Estimates for ideal, clean interfaces

According to ML-r2SCAN+rVV10, an I4/mcm Hf2Si(101)/Pm-3m Ti3InN(100) stack has a work of separation W_sep of 3.36 J/m².
At the ML-r2SCAN+rVV10 level, a P4/nmm LaCuOSe(101)/Pnma MoO3(100) stack shows a work of separation W_sep of 0.74 J/m².
At the ML-r2SCAN+rVV10 level, Pbcn V2C(110) on P42/nmc ZrO2(100) (remark: this method failed a lab check: work of separation) shows a work of separation W_sep of 3.35 J/m².
According to ML-r2SCAN+rVV10, Fm-3m RbCl(100) on P-3m1 Rb2PtC2(10-10) has a work of separation W_sep of 0.18 J/m².
At the ML-r2SCAN+rVV10 level, a C2/m As2Te3(001)/Ama2 Sr2SnS4(010) stack shows a work of separation W_sep of 0.38 J/m².
At the ML-r2SCAN+rVV10 level, a P2_1/c TaON(11-1)/I4/mmm OsAl2(001) stack shows a work of separation W_sep of 2.21 J/m².
According to ML-r2SCAN+rVV10, a Fd-3m Si(100)/F-43m GaP(111)A stack has a work of separation W_sep of 1.65 J/m².
At the ML-r2SCAN+rVV10 level, a P3_121 Te(10-10)/Pnma LaYO3(001) stack shows a work of separation W_sep of 0.71 J/m².
According to ML-r2SCAN+rVV10, P-6m2 WC(11-20) on Pnma YScO3(100) (remark: this method failed a lab check: work of separation) has a work of separation W_sep of 1.79 J/m².
At the ML-r2SCAN+rVV10 level, a Pm-3m Ti3AlC(100)/P-6m2 LiPd(10-10) stack shows a work of separation W_sep of 3.34 J/m².
At the ML-r2SCAN+rVV10 level, a Fm-3m KCl(100)/Fm-3m LiF(100) stack shows a work of separation W_sep of 0.26 J/m².
According to ML-r2SCAN+rVV10, a Pm-3m PrCd(110)/Cmcm YSi(111) stack has a work of separation W_sep of 1.88 J/m².